Estimated by a model fitted to DFT

The S-As pair (SO–AsHf) in hafnia (HfO2) (Pca21, orthorhombic) was studied in ML-HSE06 (remark: shallow levels aren't counted), where its transition level above valence band (-3/-5) equals 5.94 eV.